C12H8Bi2O6 in P-1 by ML-DFT-HSE06 -> predicted E_gap 3.8 eV